# ML estimates for known or invented materials (not calculations)

When RbHoSe2 in R32 is calculated with ML-r²SCAN, the electron polaron coupling constant α is 2.07.
When RbBe$_4$SbO$_7$ in P6$_3$mc is calculated with ML-r²SCAN, the electron polaron coupling constant α is 1.84.
When TiPd$_3$O$_8$ in P6$_3$/mcm is calculated with ML-r²SCAN, the electron polaron coupling constant α is 0.84.
When BaPd(SbO$_4$)$_2$ in C2/m is calculated with ML-r²SCAN, the electron polaron coupling constant α is 4.4.
When La$_2$O$_2$(TeO$_4$) in Ccce is calculated with ML-r²SCAN, the electron polaron coupling constant α is 2.63.
We ran ML-r²SCAN on Ca3Ta2O8 in C2/c and found that its electron polaron coupling constant α is 6.2.
We ran ML-r²SCAN+rVV10 and r²SCAN on AgHgGaSe$_3$ in Cm and found that its electron polaron coupling constant α is 0.230.
When ScBe$_4$B$_5$O$_{13}$ in P2$_1$/c is calculated with ML-r²SCAN, the electron polaron coupling constant α is 7.8.
When Ti$_2$NiRuP$_2$ in I-42d is calculated with ML-r²SCAN, the electron polaron coupling constant α is 0.290.
We ran ML-r²SCAN on BiCdS$_2$I in C2/m and found that its electron polaron coupling constant α is 1.65.
When CdBeS$_2$ in Cm is calculated with ML-r²SCAN, the electron polaron coupling constant α is 0.69.
We ran ML-r²SCAN on Bi$_3$WO$_6$(BO$_3$) in P6$_3$ and found that its electron polaron coupling constant α is 2.83.
When HfAl$_2$As$_2$O$_{10}$ in R3m is calculated with ML-r²SCAN, the electron polaron coupling constant α is 2.07.
When ScAlSe3 in Ama2, #40 is calculated with ML-r²SCAN+rVV10 and r²SCAN, the electron polaron coupling constant α is 1.46.
When BaCa$_2$As$_2$ in P-3m1 is calculated with ML-r²SCAN+rVV10 and r²SCAN, the electron polaron coupling constant α is 1.56.
When KCrP$_2$S$_7$ in C2 is calculated with ML-r²SCAN+rVV10 and r²SCAN, the electron polaron coupling constant α is 4.6.
We ran ML-r²SCAN on BaAgOF in P4/nmm and found that its electron polaron coupling constant α is 2.92.
We ran ML-r²SCAN+rVV10 and r²SCAN on Li$_6$FeNi$_2$Sb$_2$S$_{11}$ in C2/m and found that its electron polaron coupling constant α is 1.57.
We ran ML-r²SCAN on Sc$_6$TeO$_{12}$ in R-3 and found that its electron polaron coupling constant α is 4.1.
We ran ML-r²SCAN on Rb$_2$Sc$_3$Ga$_2$Ag$_3$O$_{10}$ in C2/c and found that its electron polaron coupling constant α is 1.95.
When Fr$_2$Al$_2$O(AsO$_4$)$_2$ in P-1 is calculated with ML-r²SCAN, the electron polaron coupling constant α is 3.40.
We ran ML-r²SCAN+rVV10 and r²SCAN on Mg2Ga2O3S2 in P-3m1 and found that its electron polaron coupling constant α is 1.04.
We ran ML-r²SCAN on octalithium plumbate (Li$_8$PbO$_6$) in R-3 and found that its electron polaron coupling constant α is 2.49.
When Sc$_2$Ni$_2$SnTe in P1 is calculated with ML-r²SCAN+rVV10 and r²SCAN, the electron polaron coupling constant α is 0.263.
We ran ML-r²SCAN+rVV10 and r²SCAN on Cs$_3$Po$_4$Mo$_2$IO$_{15}$ in P-1 and found that its electron polaron coupling constant α is 6.5.
We ran ML-r²SCAN on Ca$_{10}$Si$_3$O$_{14}$F$_4$ in Pnnm and found that its electron polaron coupling constant α is 2.94.
We ran ML-r²SCAN on MgFe$_4$O$_7$ in C2/c and found that its electron polaron coupling constant α is 5.2.
We ran ML-r²SCAN+rVV10 and r²SCAN on BaSc$_2$Te$_4$ in Pnma and found that its electron polaron coupling constant α is 0.94.
We ran ML-r²SCAN on SrCa$_3$Si$_2$ in Pmc2$_1$ and found that its electron polaron coupling constant α is 0.51.
When RbCuCdS$_2$ in Cmme is calculated with ML-r²SCAN, the electron polaron coupling constant α is 2.02.
When cesium strontium chloride (CsSrCl$_3$) in Pnma is calculated with ML-r²SCAN+rVV10 and r²SCAN, the electron polaron coupling constant α is 4.3.
We ran ML-r²SCAN on Ca$_3$InP$_3$ in Pnma and found that its electron polaron coupling constant α is 0.90.